Surrogate-model predictions

Formula  System  Method  Remark  (0/−) level relative to the valence band maximum [eV]
baddeleyite-type HfO$_2$  complex of a Ni interstitial and a N interstitial (Ni$_\text{i}$–N$_\text{i}$)  ML-DFT-HSE06  shallow levels aren't counted  3.36